Surrogate-model predictions

According to estimated r2SCAN+rVV10, a LiPd(0001)/Cu(100) stack has a work of separation of 3.08 J m-2.
At the estimated r2SCAN+rVV10 level, a Cu(111)/AgAlTe2(101) stack (remark: this method failed a lab check: work of separation) shows a work of separation of 1.29 J m-2.
At the estimated r2SCAN+rVV10 level, a Ti2AlC(0001)/SrP(10-10) stack (remark: this method failed a lab check: work of separation) shows a work of separation of 2.51 J m-2.
According to estimated r2SCAN+rVV10, a FeNi(001)/NaCl(110) stack (remark: this method failed a lab check: work of separation) has a work of separation of 0.51 J m-2.
At the estimated r2SCAN+rVV10 level, a MoO3(100)/TiO2(112) [I41/amd] stack shows a work of separation of 0.56 J m-2.
At the estimated r2SCAN+rVV10 level, a PtTe(0001)/AuZn(100) stack shows a work of separation of 1.18 J m-2.
At the estimated r2SCAN+rVV10 level, Cmcm NiB(010) on I41/amd LuPO4(110) (remark: this method failed a lab check: work of separation) shows a work of separation of 0.52 J m-2.
According to estimated r2SCAN+rVV10, a MgSiAs2(100)/TiS2(0001) stack has a work of separation of 0.81 J m-2.